Surrogate-model predictions for known or invented materials

compound & space group & method & result \\
\hline
LiCa$_{2}$Sc(CN$_{2}$)$_{4}$ & C2/c & ML-HSE06 hybrid DFT & electronic part of the relative permittivity (ε$_{el}$) 3.67 \\
BaRuSbO$_{6}$ & P$\bar{1}$ & ML-r2SCAN meta-GGA & r2SCAN-BTE orientationally averaged lattice thermal conductivity at 300 K in the isotopically pure limit 5.1 W m-1 K-1 \\
Y$_{24}$AlGa$_{3}$Co$_{2}$Ru$_{6}$ & Immm & ML-PBEsol + spin-orbit coupling & bulk resistivity at room temperature 217 μΩ-cm \\
Fe$_{4}$Pt$_{2}$Au$_{3}$ & C2/m & ML-r2SCAN meta-GGA & formation enthalpy -0.08 eV atom⁻¹ \\